ML estimates for known or invented materials (not calculations)

We ran ML-RPBE on the (013) surface of orthorhombic CaPt$_{2}$ in Pnma, orthorhombic and found that its CH$_{3}$ adsorption energy (RPBE) is 0.60 eV.
We ran ML-r2SCAN on the (0001) surface of Ti2GaC in P63/mmc and found that its sulfur adsorption energy calculated with the r²SCAN functional is -3.88 eV.
We ran ML-r2SCAN on the (110) surface of cubic Mg$_{2}$OSc$_{2}$ in Fd$\bar{3}$m, cubic and found that its r²SCAN adsorption energy of CO is -2.83 eV.
We ran ML-RPBE on the (10$\bar{1}$0) surface of hexagonal C$_{2}$GeTi$_{3}$ in P6$_{3}$/mmc, hexagonal and found that its CH$_{3}$ adsorption energy (RPBE) is 0.64 eV.
We ran ML-RPBE on the (10$\bar{1}$1) surface of hexagonal AsLaMn in P6$_{3}$/mmc, hexagonal and found that its adsorption energy of atomic hydrogen at the GGA-RPBE level is -0.68 eV.
We ran ML-RPBE on the (111) surface of orthorhombic AlIrMn$_{2}$ in Pmmn, orthorhombic and found that its adsorption energy of atomic hydrogen at the GGA-RPBE level is -0.50 eV.
We ran ML-RPBE on the (001) surface of triclinic Eu$_{2}$MgNpO$_{10}$Tl$_{3}$ in P$\bar{1}$, triclinic and found that its adsorption energy of atomic oxygen at the GGA-RPBE level is 3.03 eV.
We ran an ML model of the study of adsorption in HSE06+D4 (starting from r2SCAN's structures) on the (31$\bar{2}$) surface of monoclinic N$_{5}$Sc$_{4}$ in C2/m, monoclinic and found that its HSE06+D4 adsorption energy of oxygen is -0.26 eV.